Estimated by a model fitted to DFT

| compound | functional | remark | W_sep [J m⁻²] |
|---|---|---|---|
| P63/mmc Os(10-10) on Pnma FeB(210) | ML-estimated r2SCAN+rVV10 | - | 4.78 |
| Ti3O (0001)/CaMg2As2 (0001) interface | ML-estimated r2SCAN+rVV10 | this method failed a lab check: work of separation | 1.7 |
| P6/mmm LaGa2(10-12) on Fm-3m TaC(100) | ML-estimated r2SCAN+rVV10 | - | 1.78 |
| niobium arsenide (103)/silicon disulfide (010) interface | ML-estimated r2SCAN+rVV10 | this method failed a lab check: work of separation | 0.29 |
| copper gallium oxide (01-12)/silicon carbide (110) (F-43m) interface | ML-estimated r2SCAN+rVV10 | - | 2.07 |
| ruthenium (10-11)/tin (101) interface | ML-estimated r2SCAN+rVV10 | - | 3.47 |
| gallium antimonide (110)/LiAlGe (110) interface | ML-estimated r2SCAN+rVV10 | - | 1.64 |
| P6222 TaGe2(0001) on Fm-3m ZrN(100) | ML-estimated r2SCAN+rVV10 | - | 2.22 |
| Fm-3m Ir(110) on P-43m Cu3TaS4(110) | ML-estimated r2SCAN+rVV10 | this method failed a lab check: work of separation | 2.31 |
| iridium oxide (100)/strontium sulfide (100) interface | ML-estimated r2SCAN+rVV10 | this method failed a lab check: work of separation | 0.99 |
| P63/mmc Zr2InN(10-10) on Pm-3m LaSn3(100) | ML-estimated r2SCAN+rVV10 | - | 1.45 |
| Pd3S (001)/ruthenium (10-10) interface | ML-estimated r2SCAN+rVV10 | - | 3.43 |
| thulium oxyiodide (001)/mercuric iodide (001) interface | ML-estimated r2SCAN+rVV10 | - | 0.18 |
| Pm-3m VRh3(110) on P4/nmm SrTiN2(001) | ML-estimated r2SCAN+rVV10 | this method failed a lab check: work of separation | 2.37 |
| Zr5Si3 (10-10)/cubic lanthanum oxide (110) interface | ML-estimated r2SCAN+rVV10 | this method failed a lab check: work of separation | 1.84 |
| NbGa3 (101)/NbAu2 (10-11) interface | ML-estimated r2SCAN+rVV10 | - | 3 |
| CaTi2O4 (021)/TbHg (110) interface | ML-estimated r2SCAN+rVV10 | - | 2.73 |
| Al(001) on WSi2(110) (molybdenum disilicide structure) | ML-estimated r2SCAN+rVV10 | this method has passed no lab check, and failed one on pairs that react | 2.71 |
| VNi3 (001)/scandium tantalate (11-1) interface | ML-estimated r2SCAN+rVV10 | this method failed a lab check: work of separation | 2.13 |
| molybdenum monocarbide (10-10)/MgB9N (0001) interface | ML-estimated r2SCAN+rVV10 | this method failed a lab check: work of separation | 4.6 |
| InGaSb2 (100) [zincblende (110)]/zinc chloride (010) interface | ML-estimated r2SCAN+rVV10 | - | 0.54 |
| niobium diselenide (0001)/Gd2BiO2 (101) interface | ML-estimated r2SCAN+rVV10 | - | 1.11 |
| Cmc21 Rb2Se3(010) on Pnma Sb2S3(101) | ML-estimated r2SCAN+rVV10 | - | 0.37 |
| Cmcm NiB(110) on Cmcm InI(001) | ML-estimated r2SCAN+rVV10 | this method failed a lab check: work of separation | 1.16 |
| platinum (110)/indium phosphide (110) interface | ML-estimated r2SCAN+rVV10 | this method failed a lab check: work of separation | 3.25 |
| platinum (110)/strontium (10-11) interface | ML-estimated r2SCAN+rVV10 | - | 3.56 |
| Ir2Si (010)/magnesium (10-10) interface | ML-estimated r2SCAN+rVV10 | - | 3.11 |
| Al(111) on NiSi(210) (MnP structure) | ML-estimated r2SCAN+rVV10 | this method has passed no lab check, and failed one on pairs that react | 2.48 |
| P4/nmm LaCuOS(001) on I4/mcm AgAuF4(100) | ML-estimated r2SCAN+rVV10 | - | 0.99 |
| bismuth telluride (0001)/MgAl2C2 (10-11) interface | ML-estimated r2SCAN+rVV10 | - | 0.54 |
| P-62m Yb3Si5(10-11) on Fm-3m Al(110) | ML-estimated r2SCAN+rVV10 | - | 1.78 |
| silver subfluoride (10-10)/SiGe (110) interface | ML-estimated r2SCAN+rVV10 | this method failed a lab check: work of separation | 2.18 |